ML-r2SCAN with HSE06 band edges predicts that the ScSb/Si(100) contact, with Ti segregated at the interface (remark: this method failed a lab check) has a ΦBn of 0.26 eV.

ML-PBEsol gives a (223)-oriented Sr2TlSn6 surface (Cmce) an E_vac − EF of 3.67 eV.